Output of a DFT surrogate for materials that may not exist (not first-principles results).

ML-r2SCAN+rVV10 run on amorphous As22Ge28Se50 (remark: a learned potential made the glass) finished: ΔE_form = -0.10 eV per atom
ML-r²SCAN run on SrB2F8 in No. 23 finished: shear modulus of elasticity = 11.6 GPa
ML-r2SCAN+rVV10 run on glassy Si0.51Al0.25Zr0.24O1.099N0.517 (remark: a learned potential made the glass) finished: density = 3.52 g/cc
ML-r2SCAN+rVV10 with HSE06 band edges run on Cu2GaAlTe4 in I-4, Cu vacancy, in the growth that favours it most (remark: further charges may be stable) finished: formation energy with the Fermi level at midgap = -0.37 eV